* CaMgPt₂Ge₂ (No. 164): ML-r²SCAN optical dielectric constant (imaginary part, 633 nm) 10
* Ru₂AuRh (No. 123): ML-r²SCAN optical dielectric constant (imaginary part, 633 nm) 34
* Sc3SbMg4 (R-3m): ML-r²SCAN optical dielectric constant (imaginary part, 633 nm) 18
* CaLaAgGa (F-43m): ML-r²SCAN optical dielectric constant (imaginary part, 633 nm) 20
* TiNi5Cu2 (I4/mmm): ML-r²SCAN optical dielectric constant (imaginary part, 633 nm) 35
* U₂Ta₄Mn₃Co₁₂Ru₃ (No. 216): ML-r²SCAN optical dielectric constant (imaginary part, 633 nm) 32
* Y3Zn4Ga4 (Immm): ML-r²SCAN optical dielectric constant (imaginary part, 633 nm) 19
* SrAgInSn2 (Cm): ML-r²SCAN optical dielectric constant (imaginary part, 633 nm) 26
* Ta3W5 (Im-3m): ML-r²SCAN optical dielectric constant (imaginary part, 633 nm) 21
* In₂Ni₅Ir₅ (No. 123): ML-r²SCAN optical dielectric constant (imaginary part, 633 nm) 27
* Sc₈Zn₄CuSi₂Ni₄ (No. 160): ML-r²SCAN optical dielectric constant (imaginary part, 633 nm) 17
* Al₄Cu₁₀Au₁₁ (No. 12): ML-r²SCAN optical dielectric constant (imaginary part, 633 nm) 9
* Lu2Ir3Si (R-3m): ML-r²SCAN optical dielectric constant (imaginary part, 633 nm) 21
* Y₄Sn₂AuCu (No. 166): ML-r²SCAN optical dielectric constant (imaginary part, 633 nm) 18
* VB₃ (No. 12): ML-r²SCAN optical dielectric constant (imaginary part, 633 nm) 20
* Ca₃Pd₃Zn (No. 63): ML-r²SCAN optical dielectric constant (imaginary part, 633 nm) 9
* SrMnN₃ (No. 63): ML-r²SCAN optical dielectric constant (imaginary part, 633 nm) 15
* La2Co7Si3NiPd (P1): ML-r²SCAN optical dielectric constant (imaginary part, 633 nm) 21
* TiMo₆Se₆S₂ (No. 148): ML-r²SCAN optical dielectric constant (imaginary part, 633 nm) 14
* VRhIn₂ (No. 225): ML-r²SCAN optical dielectric constant (imaginary part, 633 nm) 14
* TiCoNiRh (Pmmm): ML-r²SCAN optical dielectric constant (imaginary part, 633 nm) 48
* SrPd6Ga12 (R-3m): ML-r²SCAN optical dielectric constant (imaginary part, 633 nm) 30
* Ca6La2As3PdN (P-42m): ML-r²SCAN optical dielectric constant (imaginary part, 633 nm) 5
* Ca₇Sn₃N₂ (No. 65): ML-r²SCAN optical dielectric constant (imaginary part, 633 nm) 11
* Gd5Si4 (Pnma): ML-r²SCAN optical dielectric constant (imaginary part, 633 nm) 17
* SnNb10 (C2/m): ML-r²SCAN optical dielectric constant (imaginary part, 633 nm) 23
* CaLa4Co2 (C2/m): ML-r²SCAN optical dielectric constant (imaginary part, 633 nm) 19
* ScPt₂B₂C (No. 139): ML-r²SCAN optical dielectric constant (imaginary part, 633 nm) 14
* Ga3Si2SnRu2 (Pm): ML-r²SCAN optical dielectric constant (imaginary part, 633 nm) 16
* La2Fe18Sn9Pd4 (I-42d): ML-r²SCAN optical dielectric constant (imaginary part, 633 nm) 19
* La₂ScRu (No. 62): ML-r²SCAN optical dielectric constant (imaginary part, 633 nm) 22
* AlPd4Pt3 (P4/mmm): ML-r²SCAN optical dielectric constant (imaginary part, 633 nm) 21